Machine-learning estimates for materials that may not exist

We ran ML-HSE06 with spin–orbit coupling on the InAlAs (In content 81.25%)/CdSTe (Te content 37.5%) heterojunction (substrate: ZnTe(001)) (remark: this method failed a lab check) and found that its electron barrier from the first layer into the second is 0.2 eV.